compound & space group & case & theory & remark & result \\
\hline
BaRa4SrPo2O12 & R-3 & - & ML-r2SCAN & - & estimated E$_g$^dir (with SOC) 2.04 eV \\
Ba2Cr6InSb & R-3m & - & ML-r2SCAN & - & ρ·λ 61.4 ×10⁻¹⁶ Ω m² \\
a-Hf$_{16}$B$_{25}$C$_{59}$ (at.%, density 2.551 g/cm³) & - & - & ML-r²SCAN+rVV10 & a learned potential made the glass; the potential biases the coordination & CN_avg 4.0 \\
Ba3InBi & C2/m & - & ML-r²SCAN+rVV10 & - & optical reflectivity R at 633 nm 39.8 % \\
cubic Cd$_2$AlTaO$_6$ & Fm$\bar{3}$m & $\mathrm{Li_{Cd}}$ & ML-DD-RSH-CAM & further charges may be stable & (0/−1) acceptor level below the conduction band 4.03 eV \\
trigonal Fe$_6$O & P$\bar{3}$1m & - & ML-r2SCAN & - & Young's modulus (Y) 172 GPa \\
Tl3SbS3 & P213 & - & ML-HSE06 & - & refr. index 2.90 \\
monoclinic AgGaAl$_4$ & P2$_1$/m & - & ML-r2SCAN & - & characteristic Debye temperature Θ 320 K \\